These calculated values have been blurred a little, so none is exact

{"formula": "GaN", "case": "pair made of As at the N position and Sn at the Ga position (AsN–SnGa)", "xc": "approximate HSE", "binding energy Eb (neutral pair from neutral constituents, positive means attraction) [eV]": -0.25}
{"formula": "4H-SiC", "case": "pair made of Mg at the Si position and O at the C position (MgSi–OC)", "xc": "approximate HSE", "binding energy Eb (Mg_Si′′ + O_C• -> (Mg_Si–O_C)′, positive means attraction) [eV]": 2.27}
{"formula": "ferroelectric orthorhombic HfO₂", "case": "pair made of La at the Hf position and Sc at the Hf position (LaHf–ScHf)", "xc": "approximate HSE", "remark": "the host may rearrange around La_Hf–Sc_Hf(0)", "binding energy Eb (neutral pair from neutral constituents, positive means attraction) [eV]": 1.07}